Estimates, from a fitted model

Columns: ML-estimated thermal conductivity [W m⁻¹ K⁻¹]; ML-estimated volume per atom V₀ [Å³]; ML-estimated temperature of fusion [K]; ML-estimated enthalpy of formation [eV/atom]; ML-estimated bulk modulus K [GPa]
Zr3Pt5 | 9.0 17.3 2200 -1.1 200
hexagonal Rb2NaP (P63/mmc) | 1.00 35 860 -0.38 17
Mg2Ge2AsP3 | 10.0 22 1200 -0.39 68
CeFe4P11.9N0.1 | 13.3 13.9 1600 -0.64 150
Rb9Tb6Tl3Se22Mo2 | 0.51 31 1200 -1.4 23
Cd2Sr3H12S5O26 | 1.18 10.8 860 -1.7 44
CdGe0.04Sn0.96As2 | 5.4 28 940 -0.14 59
DyKH4O4 | 2.18 10.7 920 -2.0 43
FeNiSb | 20.1 15.7 1300 -0.17 130
Bi5Ag3Mg5Yb | 1.32 27 930 -0.33 44
Hf2Ba3S7 | 0.96 26 1800 -2.1 69
monoclinic NbMnO3 (C2/m) | 3.06 11.7 1700 -2.6 160
FeNbS | 7.4 14.0 1800 -0.73 170
Ta2Zn0.02Ni0.98O6 | 4.48 11.3 2100 -2.7 220
AgScSeO | 1.48 16.5 1600 -2.0 80
CePSe2O | 1.23 23 1300 -1.8 50
Mg8Nd4Ge7 | 7.7 22 1600 -0.63 62
Sn2Ba3N2 | 2.17 29 1200 -0.73 40
Ti0.29Mo0.71C | 32.2 10.3 2700 -0.41 320
orthorhombic MgSiN2Yb0.0148Nd0.0052O0.03 (Pna21) | 18.1 10.7 2200 -1.4 180
EuPbS2 | 1.19 27 1600 -1.5 50
Ag0.001Cu0.009Bi2Se3 | 1.03 28 980 -0.29 40
Sc0.99Lu0.01FeO3 | 8.1 10.8 2000 -2.8 190
NaBiTe0.6S1.4 | 0.62 26 1000 -0.70 37
Cu0.45Ag0.5Ga0.2Sc0.8Te2 | 0.90 26 1200 -0.78 46
KGdTe2O8 | 2.78 14.5 1500 -1.9 76
Lu2Er2Yb2Ge6S21 | 1.36 23 1400 -1.3 53
Co3Zr3P4 | 7.6 14.1 2000 -1.2 180
Cd4Sc6Se13 | 2.19 25 1500 -1.5 67
BaSrIn0.4Ga3.6O8 | 2.71 14.6 1900 -2.5 90
Au2Pr4O9 | 2.68 14.9 1900 -2.6 130
SrK2H6SO8 | 0.86 12.1 750 -1.7 30